Estimated by a model fitted to DFT

Crystal; Functional; Remark; Work of separation per unit area [J/m²]
P6/mmm ScB2(11-20) on I4/mmm BaO2(001); ML-r2SCAN+rVV10; this method failed a lab check: work of separation; 2.45